According to ML-r2SCAN+rVV10 with HSE06 band edges, Fm-3m RbBr(110) on Cmc21 Al4CO4(110) has a ΔEv (RbBr relative to Al₄CO₄) of -0.59 eV. At the ML-r2SCAN with HSE06 band edges level, Cu on K's site in Cs4KS5 [Cm] (in the growth that favours it most) (remark: further charges may be stable) shows a formation energy with the Fermi level at midgap of 0.87 eV. According to ML-r2SCANh, Rb3Ga2Fe6S12 [P-1] has an ion-clamped dielectric constant of 5.07. At the ML-r2SCAN+rVV10 level, the lithium(110)/strontium hafnate (001) (orthorhombic perovskite type) interface (remark: this method failed a lab check) shows an ideal work of separation of 1.25 J m-2. According to ML-r²SCAN, silicon(100) covered by niobium-tin, with segregated Ge has an interfacial energy of 0.61 J m-2. At the ML-r2SCAN+rVV10 with HSE06 band edges level, scandium trialuminide (100) (Pm-3m)/gallium germanium telluride (0001) (R-3m) (remark: this method failed a lab check) shows an n-type Schottky barrier height of 0.18 eV. At the ML-r2SCAN+rVV10 level, CuHgCd₂AlTe₅ [P1] shows an E_f of -0.38 eV atom⁻¹. According to ML-r²SCAN, the Al(V) alloy at 600 K has a segregation free energy at grain boundaries (ΔF_seg) of -0.22 eV. According to ML-r²SCAN, a dilute Al impurity in magnesium (Mg) [Pm-3n] has a heat of solution ΔH_sol from the pure element of -0.04 eV. According to ML-r²SCAN, Li₅GeIn₄ (100) [P4/m] has a vacuum work function of 3.48 eV. At the ML-r2SCAN with HSE06 band edges level, Si on Zn's site in Mg4ZnO5 [C2/m] (remark: further charges may be stable) shows a (0/+) level relative to the valence band maximum of 4.64 eV. At the ML-r2SCAN+U level, Ba₆V₆Cu₂NiO₂₄ [Pmmm] shows an E_f of -2.64 eV atom⁻¹.